P-3m1 HfS2(0001) on Fddd Sc2Te3(001) | ML-r²SCAN+rVV10 | interface dipole: 0.2 eV
cubic ZnSe(111)A on a trigonal HfS2(0001) substrate | ML-r²SCAN+rVV10 | interface dipole: 0.1 eV
tetragonal BiOF(001) on a cubic BaO(100) substrate | ML-r²SCAN+rVV10 | interface dipole: 1.1 eV
cubic GaSb(110) on an InSe(0001) (P63/mmc) substrate | ML-r²SCAN+rVV10 | interface dipole: -0.1 eV
tetragonal ZnF2(110) on a trigonal Pr2O3(0001) substrate | ML-r²SCAN+rVV10 | interface dipole: 1.3 eV
P42/mnm IrO2(100) on Pnma Ca3AsN(100) | ML-r²SCAN+rVV10 | interface dipole: 4.0 eV
cubic MgPd(110) on an α-SeO2(100) substrate | ML-r²SCAN+rVV10 | interface dipole: -1.7 eV
rhombohedral AlF3(01-12) on an orthorhombic LaYO3(001) substrate | ML-r²SCAN+rVV10 | interface dipole: 3.1 eV
Pmc21 AlGaN2(010) [wurtzite (10-10)] on Fd-3m ZnGa2O4(111) | ML-r²SCAN+rVV10 | interface dipole: 1.6 eV
hexagonal Re(10-10) on a tetragonal WO3(001) substrate | ML-r²SCAN+rVV10 | interface dipole: -1.4 eV
I4/mcm AgAuF4(112) on Fm-3m MgO(100), fit 2 | ML-r²SCAN+rVV10 | interface dipole: 1.1 eV
orthorhombic BaPd(010) on a TiO2(100) (P42/mnm) substrate | ML-r²SCAN+rVV10 | interface dipole: -3.2 eV
Pnma Ca2Si(001) on I4/mmm Ca4P2O(001) | ML-r²SCAN+rVV10 | interface dipole: 0.4 eV
L10 MnPt(001) on a monoclinic SrAl4O7(100) substrate | ML-r²SCAN+rVV10 | interface dipole: 2.2 eV
cubic BaNbO3(110) on a tetragonal SnO2(110) substrate | ML-r²SCAN+rVV10 | interface dipole: -2.5 eV
trigonal BaSb2O6(11-20) on a trigonal Ho2O2Se(0001) substrate | ML-r²SCAN+rVV10 | interface dipole: 0.6 eV
hexagonal MoC(10-11) on a cubic Si(110) substrate | ML-r²SCAN+rVV10 | interface dipole: -1.1 eV
B2 ErMg(100) on a cubic BP(100) substrate, lattice match 2 | ML-r²SCAN+rVV10 | interface dipole: -2.0 eV
tetragonal SnO(001) on a trigonal CaO2H2(0001) substrate | ML-r²SCAN+rVV10 | interface dipole: 0.3 eV
tetragonal ZrAl3(001) on an orthorhombic AlGaN2(010) [wurtzite (10-10)] substrate | ML-r²SCAN+rVV10 | interface dipole: 0.0 eV
hexagonal TaB2(10-11) on a cubic PbSe(100) substrate | ML-r²SCAN+rVV10 | interface dipole: 0.6 eV
Fm-3m Cs2ZrCl6(111) on F-43m GaN(100) | ML-r²SCAN+rVV10 | interface dipole: -1.5 eV
cubic CsF(100) on a cubic InAs(110) substrate | ML-r²SCAN+rVV10 | interface dipole: -2.1 eV
fcc Cu(111) on a CuAl3(101) (P42/mnm) substrate | ML-r²SCAN+rVV10 | interface dipole: 0.4 eV
Cmc21 Sr2Nb2O7(010) on I41/amd HfSiO4(100) | ML-r²SCAN+rVV10 | interface dipole: -1.4 eV
cubic RbF(100) on an orthorhombic SrSi6N8(100) substrate | ML-r²SCAN+rVV10 | interface dipole: -3.6 eV
Fm-3m NbN(100) on Pnma SrZnO2(101) | ML-r²SCAN+rVV10 | interface dipole: 1.2 eV
C2/c LuNbO4(010) on Fm-3m PbTe(100) | ML-r²SCAN+rVV10 | interface dipole: 0.1 eV
F-43m TbNiSb(110) on P63mc InN(0001)A | ML-r²SCAN+rVV10 | interface dipole: -0.5 eV
P-31m Ta2N(10-10) on P3221 SiO2(01-11) | ML-r²SCAN+rVV10 | interface dipole: -1.3 eV
SiC(100) (F-43m) on a cubic CrN(100) substrate | ML-r²SCAN+rVV10 | interface dipole: 2.2 eV
cubic CaO(100) on an InSe(0001) (P-6m2) substrate | ML-r²SCAN+rVV10 | interface dipole: -0.3 eV